Approximate values: calculated results with some random noise added.

Approximate r²SCAN (VASP, relaxed) | Ga for Ge in plane 1 (site 3, with 1 Ti, 2 Ge and 1 Si as neighbours) at a contact of amorphous Ti0.33(Si,Ge)0.67 on Si0.5Ge0.5, sample 2 | electron SBH shift | about 0.29 eV
Checked the approximate r²SCAN (VASP, relaxed) electron SBH shift for Sb for Ge in the film (site 11, with 5 Ti, 2 Ge and 1 Si as neighbours) at a contact of amorphous Ti0.50(Si,Ge)0.50 on Si0.5Ge0.5, sample 11 and got 0.02 eV.
Modelling the arsenic impurity occupying silicon site 1 in plane 5, surrounded by 4 Si, at an amorphous Ti0.50Si0.50 contact on silicon (sample 17) with approximate r²SCAN (Ansatz, on VASP's structure), one finds that the electron SBH shift is -0.79 eV.
The approximate HSE06 (VASP, unrelaxed, k points: 2) number for the electron SBH shift of the boron impurity occupying silicon site 1 in plane 5, surrounded by 4 Si, at an amorphous Ti0.50Si0.50 contact on silicon (sample 26) is about 1.19 eV.
The value we adopt for the approximate HSE06 with spin–orbit coupling electron SBH shift of B substituting for Si on the film side of the a-Ti0.50(Si,Ge)0.50/Si0.5Ge0.5 contact (site 1, coordinated to 1 Ti, 3 Ge and 1 Si, sample 18) is about 0.2 eV.
Approximate HSE06 (VASP, unrelaxed) predicts the electron SBH shift for P for Si in the film (site 19, with 7 Ti, 1 Ge and 1 Si as neighbours) at a contact of amorphous Ti0.50(Si,Ge)0.50 on Si0.5Ge0.5, wide sample 3 to be 0.00 eV.
